Estimates, from a fitted model

# ML-estimated Debye temperature [kelvin]; ML-estimated Hill shear modulus [GPa]
Pd2Y: 268, 46.4
V2.3Mo0.7Si: 560, 118
Y3Cu4B4: 413, 61
Fe2SrO3 (Pnma): 410, 51
PbTaN2: 236, 57
La0.71Li0.29: 156, 11.2
LaSi2Pd (Cmcm): 370, 55
Os2Cr: 428, 173
Ba0.42Ni4Sb8.9Sn3.1: 257, 42.6
PtNb4Ge3: 385, 90
Sn4Ni4La3: 258, 34.7
Os2Al (P6_3/mmc): 393, 134
Te2FeCd: 168, 15.1
Tm4Mg3O9: 468, 82
Rh2In2Tm: 224, 37.9
LaSr0.16Ba0.84NiO4 (I4/mmm): 357, 58
BaCu2P2: 307, 36.8
Au0.2Pd0.8Te2: 205, 25.8
PPt2: 204, 38.2
CoN3: 533, 69
NiNb2: 357, 69
Ir2NbSi2: 297, 89
Sn6Mo6Nd: 350, 79
Co2MnGe2: 375, 69